Surrogate-model predictions

ML-estimated r2SCAN+rVV10 run on RbHoSe2(0001) grown on calcium magnesium nitride (0001) finished: ideal work of separation (W_sep) = 0.2 J/m^2
ML-estimated r2SCAN+rVV10 run on SrMg(110) grown on zirconium silicon sulfide (001) finished: ideal work of separation (W_sep) = 1.2 J/m^2
ML-estimated r2SCAN+rVV10 run on boron nitride (0001) (layered boron nitride type) covered by strontium(111) (remark: this method failed its lab check) finished: separation work = 0.3 J/m^2
ML-estimated r2SCAN+rVV10 run on chromium aluminum carbide (0001) grown on titanium monosilicide (001) finished: ideal work of separation (W_sep) = 4.3 J/m^2
ML-estimated r2SCAN+rVV10 run on Sr3SiO(010) grown on bismuth silicon oxide (100) finished: ideal work of separation (W_sep) = 1.5 J/m^2
ML-estimated r2SCAN+rVV10 run on iron(110) grown on tin dioxide (101) (remark: this method failed a lab check: work of separation) finished: ideal work of separation (W_sep) = 2.9 J/m^2
ML-estimated r2SCAN+rVV10 run on Fd-3m TiW(100) [bcc (100)] on Fm-3m PbTe(110) (remark: this method failed a lab check: work of separation) finished: ideal work of separation (W_sep) = 1.8 J/m^2
ML-estimated r2SCAN+rVV10 run on indium monoselenide (0001) (P63/mmc) grown on potassium oxide (111) finished: ideal work of separation (W_sep) = 0.3 J/m^2